ML-r²SCAN predicts that Ba14Sc3Sb28Pd21Au11 (R3m, rhombohedral) has a reflectivity at 550 nm of 43.1 %.

ML-r2SCAN shifted to the HSE06 gap+SOC predicts that TcAc3I3Cl3F9 (R3m, rhombohedral) has an α_direct at λ = 589 nm of 1.0 per μm.

ML-r2SCAN+U+rVV10 gives C2H18CoBr2O12Cr2 (P-1, triclinic) a ΔE to next VB (same spin) of 0.032 eV.

ML-r2SCAN+rVV10 shifted to the HSE06 gap gives GaSe3H7S2 (P-1, triclinic) a Δn(λ → ∞) of 0.167.